Calculated results with some random noise added

Task: estimate the approximate HSE06 result for a complex of sulfur replacing an oxygen atom and scandium on the hafnium site in monoclinic HfO2 (P21/c) (remark: the host may rearrange around S_O–Sc_Hf(+7); S_O–Sc_Hf(+7) may not be converged; S_O–Sc_Hf(+5) may not be converged; a level of S_O–Sc_Hf may be missing).
Answer: +7/+5 level relative to the VBM 0.89 eV